All results below come from a machine-learned surrogate that estimates what the named method would give; none is a calculation or measurement. Some random noise has been added.

Surrogate r2SCAN predicts the impurity-modified work of separation for the Sb(0001)/fluorite-type SrF2(111) interface after the addition of H at a coverage of 2.12 ML (remark: not checked against measurements) to be 0.0 J/m².
Applied to the Pt(001)/LiTaO3(10-10) (lithium niobate structure) interface with O at an areal density of 7.1 nm^-2 (remark: not checked against measurements), surrogate r2SCAN gives the relaxed interfacial work of separation as 0.6 J/m2.
Based on surrogate r2SCAN+rVV10, the relaxed interfacial work of separation for a layer of Au(001) on a substrate of CrB-type VB(111) with 7.6e14 B atoms per square centimetre sandwiched between them (remark: this method has passed no lab check, and failed one on pairs that react) is estimated at 2.7 J/m2.
Surrogate r2SCAN predicts the work of separation (relaxed, with the impurity staying on whichever surface gives the lower energy) for Pt3Sn(111) on S-ended Ti2SC(0001) (211 MAX structure) with B at an areal density of 13.0 nm^-2 between them (remark: not checked against measurements) to be 1.1 J/m².
The surrogate r2SCAN functional places the interfacial work of separation (both surfaces relaxed, impurity retained by the one that binds it more strongly) for an overlayer of Al(111) on TaN(11-20) (ε-TaN structure) with 6.1 atoms/nm² of N at the buried interface (remark: not checked against measurements) at 1.79 J/m2.
Within surrogate r2SCAN+rVV10, the relaxed separation work (lower of the values for leaving the impurity on the film or on the substrate) for LaScO3(100) (orthorhombic perovskite structure) covered first with 14.2 atoms/nm² of H and then with W(110) (remark: this method failed a lab check: a work of adhesion's change between two substrates) comes to about 0.9 J/m².
Surrogate r2SCAN puts the relaxed interfacial work of separation for Ru(0001) on rock salt-type SrO(110) with O at 3/4 monolayer coverage where the two meet (remark: not checked against measurements) at 0.8 J/m2.
With the surrogate r2SCAN functional, the relaxed work of separation (impurity left on the energetically preferred surface) for Au(001) on SiO2(101) (α-cristobalite structure) with 1.2e15 atoms/cm² of H trapped beneath the film (remark: not checked against measurements) works out to about 0.15 J/m2.
In this work, the work of separation after relaxation for Pd(001) on rock salt-type TiN(001) with S at 7.0 atoms per nm² between them (remark: this method has passed no lab check, and failed one on pairs that react) at the surrogate r2SCAN+rVV10 level is 1.45 J/m2.
For the work of adhesion (energy per area to part the interface into relaxed surfaces, leaving the impurity where the energy is lower) of an interface holding an amount of H equivalent to 1/2 ML between Ag(001) and Ti-ended Ti5Si3(0001) (Mn5Si3 structure) (remark: not checked against measurements), surrogate r2SCAN yields 1.4 J/m2.
Surrogate r2SCAN puts the film-substrate work of separation (including relaxation, with the impurity remaining on the surface where it is more stable) for the Au(111)/C40-type NbSi2(11-21) boundary decorated with 0.88 ML of B (remark: not checked against measurements) at 1.3 J/m².
At the surrogate r2SCAN level, the relaxed work of separation for Cr(110) on Sn-ended Zr2SnC(0001) (211 MAX structure) with an amount of H equivalent to 0.12 ML where the two meet (remark: not checked against measurements) is about 3.0 J/m2.
With the surrogate r2SCAN functional, the relaxed work of adhesion for an overlayer of Cr(110) on N-ended ε-TaN-type TaN(11-21) with an amount of Mn equivalent to 0.58 ML at the buried interface (remark: not checked against measurements) works out to 4.5 J/m2.
The surrogate r2SCAN result for the relaxed separation energy per unit area of Cd(0001) on RhSi(001) (FeSi structure) with O at an areal density of 11.0 nm^-2 trapped beneath the film (remark: not checked against measurements) is 0.58 J/m2.
